Task: estimate the ML-r2SCAN+rVV10 result for one copper and one yttrium atom with their lattice sites swapped in YCu3S3 (P-31m, No. 162) (charge: 0).
Answer: ΔE for site exchange of a nearby atom pair 2.34 eV

Task: estimate the ML-r2SCAN result for one hafnium and one silicon atom with their lattice sites swapped in Hf3Si (P42/n, No. 86) (charge: 0).
Answer: ΔE for site exchange of a nearby atom pair 3.51 eV

Task: estimate the ML-r2SCAN result for one magnesium and one germanium atom with their lattice sites swapped in MgGeO3 (Cmcm, No. 63) (charge: 0).
Answer: ΔE for site exchange of a nearby atom pair 1.85 eV

Task: estimate the ML-r2SCAN result for one bismuth and one indium atom with their lattice sites swapped in Mg6In5Bi (Immm, No. 71) (charge: 0).
Answer: ΔE for site exchange of a nearby atom pair 0.10 eV

Q: What does ML-r2SCAN give for one zirconium and one platinum atom with their lattice sites swapped in PtZr3O8 (Immm, No. 71) (charge: 0)?
A: The ΔE for site exchange of a nearby atom pair is -0.12 eV.

Task: estimate the ML-r2SCAN result for one tin and one magnesium atom with their lattice sites swapped in NiMgSn (F-43m, No. 216) (charge: 0).
Answer: ΔE for site exchange of a nearby atom pair 1.08 eV

Task: estimate the ML-r2SCAN result for one tungsten and one calcium atom with their lattice sites swapped in Ca2CuWO6 (P-1, No. 2) (charge: 0).
Answer: ΔE for site exchange of a nearby atom pair 4.20 eV

Q: What does ML-r2SCAN give for one strontium and one calcium atom with their lattice sites swapped in ordered CsSr0.5Ca0.5As (P-4m2, No. 115) (charge: 0)?
A: The ΔE for site exchange of a nearby atom pair is 0.10 eV.